Estimates from a network trained on simulations for known or invented materials (not calculations):

Task: estimate the ML-r²SCAN result for amorphous Fe53Ge10B37 (remark: a learned potential made the glass; the modulus is about 15% above a fully relaxed glass's).
Answer: Young's modulus 191 GPa